Machine-learning estimates for materials that may not exist (not simulated directly).

Task: estimate the ML-r2SCAN result for Mg8TaNb3N12 (space group #1).
Answer: bulk modulus 180 GPa

Task: estimate the ML-r2SCAN result for GaZr3N2 (space group #194).
Answer: bulk modulus 178 GPa

Q: What does ML-r²SCAN+rVV10 give for IrSb7Te16Br48 (space group #1)?
A: The bulk modulus is 12.6 GPa.

Q: What does ML-r²SCAN+rVV10 give for F3MgSn3 (space group C2/m)?
A: The bulk modulus is 39.6 GPa.

Task: estimate the ML-r2SCAN result for Zn2InAsSe2 (space group C222).
Answer: bulk modulus 60 GPa

Q: What does ML-r2SCAN give for Pd8Sn (space group I4/mmm)?
A: The bulk modulus is 179 GPa.

Task: estimate the ML-r2SCAN result for MgIr2Ge (space group I4/m).
Answer: bulk modulus 192 GPa

Task: estimate the ML-r²SCAN+rVV10 result for Cr2Se2Te (space group #15).
Answer: bulk modulus 66 GPa

Task: estimate the ML-r2SCAN result for ordered AlAs0.5P0.5 (space group #122).
Answer: bulk modulus 84 GPa

Task: estimate the ML-r²SCAN+rVV10 result for C9H6N12S4Zn4 (space group R3m).
Answer: bulk modulus 24.7 GPa

Task: estimate the ML-PBEsol result for Co6B (space group #11).
Answer: bulk modulus 240 GPa

Q: What does ML-r²SCAN+U give for V3O6(AsO4) (space group #2)?
A: The bulk modulus is 48.0 GPa.

Task: estimate the ML-r2SCAN result for CsKTa2Cu2Ag2S8 (space group #40).
Answer: bulk modulus 18.4 GPa

Q: What does ML-r²SCAN+U+rVV10 give for CrSn4O11 (space group #2)?
A: The bulk modulus is 122 GPa.

Q: What does ML-r2SCAN give for Rb3ReH8 (space group I-42m)?
A: The bulk modulus is 20.1 GPa.

Task: estimate the ML-r²SCAN+rVV10 result for Ca3InAs3 (space group #62).
Answer: bulk modulus 49.2 GPa